Machine-learning estimates, not calculations

surrogate HSE06 gives a complex of the Cd-on-Si substitution and substitutional Ba on the Si site at nearest-neighbour separation in α-quartz SiO2 [P3221] a binding energy (positive if they attract) (Fermi level at the valence band's top) of 0.41 eV.

ML-HSE06 gives the Cl_O-F_O complex in rutile GeO2 [P42/mnm] (remark: shallow levels aren't counted) a +2/0 ionization level above the VBM of 3.65 eV.

ML-HSE06 gives chlorine substituting for carbon next to tin substituting for silicon in 4H-SiC [P63mc] an energy lowering upon pairing, Cl_C(+2) + Sn_Si(0) → Cl_C–Sn_Si(+2) of 0.21 eV.

surrogate HSE06 gives Y on Zr's site next to interstitial Mn in Hf0.5Zr0.5O2 in hafnia's polar orthorhombic form, with Hf and Zr in alternate (001) planes (remark: shallow levels aren't counted) a +2/+1 thermodynamic level (from VBM) of 2.3 eV.

ML-estimated r2SCAN gives mobile interstitial Te carrying total charge 0 in polar orthorhombic HfO2 a diffusion barrier of 1.06 eV.

ML-estimated r2SCAN gives the 0 state of C on interstitial sites in Al2O3 [C2/m] (θ-phase) a migration barrier of 1.36 eV.

estimated HSE06 gives Zr interstitial [+4] in ZnSe [F-43m] (zinc-blende) a migration enthalpy of 1.85 eV.

ML-estimated HSE06 gives Cl substituting for P in the first coordination shell of Fe occupying one Ga site in zinc-blende GaP a complex binding energy, Cl_P(+2) + Fe_Ga(-1) → Cl_P–Fe_Ga(+1) of 1.36 eV.

ML-HSE06 predicts that Cl on Si's site next to interstitial Na in diamond cubic Si [Fd-3m] (remark: shallow levels aren't counted) has a thermodynamic charge transition level (+1/0) from the valence band of 0.85 eV.

ML-estimated HSE06 gives a Fe_i interstitial beside Mn on the Ge site in diamond-cubic Ge (remark: shallow levels aren't counted) a +1/0 level, VBM-referenced of 0.43 eV.

ML-estimated HSE06 predicts that a vacant Zn site as a nearest neighbour of one C atom in place of a host O atom in wurtzite ZnO has a complex binding energy for total charge 0 of 3.59 eV.

ML-estimated HSE06 predicts that interstitially diffusing Sb carrying total charge +1 in ZrO2 [P21/c] (monoclinic) has a kinetic barrier to long-range diffusion of 2.18 eV.

estimated r2SCAN predicts that the Ti_N–V_N complex in TaN (WC-type) has a rate-limiting migration barrier of 4.69 eV.

ML-estimated HSE06 predicts that the nearest-neighbour configuration of Li on the Ga sublattice and Ga substituting for As in zinc-blende GaAs [F-43m] has a complex binding energy for total charge 0 of 1.43 eV.

ML-HSE06 gives a nearest-neighbor pair of substitutional Cu on the B sublattice and C on the As site in cubic BAs [F-43m] a binding energy (attraction positive) for C_As(-1) + Cu_B(0) → C_As–Cu_B(-1) of 0.66 eV.

estimated r2SCAN gives Ru atom at an interstitial site carrying total charge +2 in Si2N2O [Cmc21] (orthorhombic) a migration barrier of 0.81 eV.

ML-HSE06 predicts that a nearest-neighbor pair of Zn substituting for Al and Ta at an Al site in wurtzite AlN has an equilibrium binding energy at the valence band's top of 0.15 eV.

ML-HSE06 predicts that one B atom in place of a host Ga atom immediately neighbouring Br substituting for N in wurtzite GaN (remark: shallow levels aren't counted) has a depth of the +2/0 level below the CBM of 0.37 eV.

surrogate HSE06 gives interstitial Cu as a nearest neighbour of a single C atom replacing Si in SiGe, ordered as zinc blende (the real alloy is random) (remark: shallow levels aren't counted) a transition level below conduction band (0/-1) of 0.22 eV.

ML-predicted HSE06 predicts that the first-neighbour pair formed by C substituting for Ga and Ge occupying one Ga site in β-Ga2O3 (remark: shallow levels aren't counted) has a transition level above valence band (+3/+2) of 0.09 eV.

ML-estimated HSE06 predicts that the Br-on-O substitution immediately neighbouring La on the Zr sublattice in zircon, ZrSiO4 has a pair binding energy (Br_O(+2) + La_Zr(0) → Br_O–La_Zr(+2)) of 0.74 eV.

surrogate r2SCAN gives Mg migration by the interstitial mechanism in SnO [P4/nmm] (tetragonal, charge +2) a hopping barrier for long-range diffusion of 0.65 eV.

surrogate HSE06 predicts that zirconium on the indium site beside hafnium on the indium site in InGaZnO4 [P2/m] (an ordered alloy) has an energy released by the reaction Hf_In(+1) + Zr_In(+1) → Hf_In–Zr_In(+2) of -0.06 eV.

ML-HSE06 gives Zr occupying one In site next to a single C interstitial in bixbyite In2O3 an energy released by the reaction Zr_In(+1) + C_i(+4) → Zr_In–C_i(+5) of -1.38 eV.